crystal & space group & case & theory & remark & result \\
\hline
ZnO(11$\bar{2}$0) [P6$_3$mc] grown on NdAlO$_3$(11$\bar{2}$0) [R$\bar{3}$c] & - & - & ML-r2SCAN+rVV10 & this method failed a lab check & work of separation 1.72 J/m² \\
H$_{21}$AuC$_{15}$Br$_2$N$_6$ & P$\bar{1}$ & - & ML-HSE06 & - & predicted band gap 3.38 eV \\
Sb$_2$SeTe$_2$ & R$\bar{3}$m & - & ML-r2SCAN and r2SCAN+rVV10 & - & electronic permittivity 30.6 \\
Ag$_2$BeO$_4$ & I222 & - & ML-r²SCAN & - & static dielectric constant 12.1 \\
InSb/InP heterojunction, strained to CdSe (001) & - & - & ML-HSE06+SOC & this method failed a lab check & hole barrier from the first layer into the second 1.22 eV \\
NaSr3N & P63/mmc & (11-20) surface & ML-r2SCAN+rVV10 & - & work function 2.69 eV \\
CuCd2BS4 & I-4 & (102) surface, from the bulk band edges & ML-HSE06 & - & ionization energy 6.09 eV \\
Gd8AgGa7O24 & P-1 & Ga migration by the vacancy mechanism, charge: 1, path: the easiest & ML-HSE06 on a learned potential's paths & - & migration barrier 1.92 eV \\